The following values are all machine-learning estimates of the named functional's results, rather than calculations or measurements. Some random noise has been added.

The ML-r²SCAN+rVV10 prediction for the work of separation (relaxed separated slabs minus the joined interface, per unit area, with the impurity on its preferred side) of Ir (111) on Nb2O5 (110) with O at 1/3 monolayer coverage where the two meet (remark: this method failed a lab check: a work of adhesion's change between two substrates) is 0.7 J/m².
According to ML-r²SCAN, the bulk-to-interface segregation energy for Ni at an interstitial site placed at the LaCu2-on-Si (001) interface (remark: an idealized interface) equals about -1.98 eV.
ML-HSE predicts the association energy for neutral defects (> 0 is attractive) for Co on the Ga site adjacent to P on the O site in beta-gallium oxide to be -0.4 eV.
Within ML-HSE, the total cluster binding energy for a vacancy decorated with two In and two Si on adjacent substitutional sites in α-Ge (remark: all defects neutral) comes to 2.34 eV.
Next is Sn (100) in contact with rock salt-structured TaN (001) across an interface containing C at a dose of 9.4e14 cm^-2 (remark: this method has passed no lab check, and failed one on pairs that react), where ML-r²SCAN+rVV10 puts the interfacial work of separation (both surfaces relaxed, impurity retained by the one that binds it more strongly) at 1.04 J/m².
The short answer is that the ML-r²SCAN bulk-to-interface transfer energy (dopant energy at the best interface site minus that in the semiconductor) for one F atom in an interstitial position at the junction of ScP and Si (001) (remark: an idealized interface) is -3.03 eV.
Estimated association energy (neutral defects, > 0 is attractive) for the Ge-C pair (Ge_Ga–C_Sb) in gallium antimonide-I (ML-HSE): 0.58 eV.
In ML-HSE, the complex binding energy (isolated defects minus complex) for neutral pair from neutral constituents associated with O_i–Pt_i in cubic scandium(III) oxide (Ia-3, cubic) is 4.1 eV.
The short answer is that the ML-r²SCAN+rVV10 work of separation after relaxation for the Mo (110)-on-β-gallia-structured Ga2O3 (100) interface carrying 0.80 ML of F (remark: this method failed a lab check: a work of adhesion's change between two substrates) is about 0.55 J/m².
Density functional theory with ML-r²SCAN puts the interface segregation energy for interstitial Li where Zr3Si2 meets Ge (111) (remark: an idealized interface) at -0.8 eV.
